1. Y2GeO5 (P321): ML-DFT-r2SCAN shear modulus G 52 GPa